Predictions of a model fitted to DFT for possibly hypothetical materials (not simulated directly).

SiB2S3 (Im-3), (312) surface | ML-r²SCAN | surface energy σ 0.11 J m-2
tetragonal Ti$_5$Te$_2$S$_8$ (I$\bar{4}$), (100) facet | ML-r²SCAN | surface energy σ 0.25 J m-2
rhombohedral Ti$_3$PoO$_8$ (R$\bar{3}$m), (10$\bar{1}$7) facet | ML-r²SCAN | surface energy σ 0.61 J m-2
Zr5Pt3Se (P63/mcm), (11-22) surface | ML-r²SCAN | surface energy σ 1.52 J m-2
NiTe (P42/mmc), (100) surface | ML-r²SCAN | surface energy σ 0.26 J m-2
tetragonal Li$_5$Ni$_2$As (P4/mmm), (001) facet | ML-r²SCAN | surface energy σ 0.53 J m-2
orthorhombic Sc$_2$ZrS$_5$ (Cmcm), (010) facet | ML-r²SCAN | surface energy σ 0.36 J m-2
tetragonal Cu$_2$AuGa (P4/mmm), (102) facet | ML-r²SCAN | surface energy σ 1.02 J m-2
Al8InCo4Pd12 (R-3), (10-10) surface | ML-r²SCAN | surface energy σ 1.63 J m-2
trigonal Ni$_2$PdSb$_6$ (P$\bar{3}$1m), (11$\bar{2}$1) facet | ML-r²SCAN | surface energy σ 0.75 J m-2
hexagonal Nb$_2$RhFe$_3$ (P6$_3$/mmc), (10$\bar{1}$1) facet | ML-r²SCAN | surface energy σ 2.60 J m-2
triclinic CoGa$_3$Al$_8$Sb$_{12}$ (P1), (011) facet | ML-r2SCAN+rVV10 | surface energy σ 0.80 J m-2
orthorhombic Ti$_2$TaSn (Cmcm), (130) facet | ML-r²SCAN | surface energy σ 1.97 J m-2
Na6Al6V4In3Pt3 (F-43m), (110) surface | ML-r²SCAN | surface energy σ 0.92 J m-2
triclinic C$_{15}$H$_{14}$N$_2$OSe (P$\bar{1}$), (10$\bar{1}$) facet | ML-r2SCAN+rVV10 | surface energy σ 0.12 J m-2
tetragonal CsNa$_2$BN$_2$ (I4/mmm), (101) facet | ML-r²SCAN | surface energy σ 0.44 J m-2